Surrogate-model predictions

Compound; System; Theory; Remark; Trap level Et − Ev (3-/5-) [eV]
monoclinic hafnium oxide; carbon substituting for hafnium complexed with interstitial sodium; ML-predicted hybrid DFT (HSE06); shallow levels aren't counted; 5.5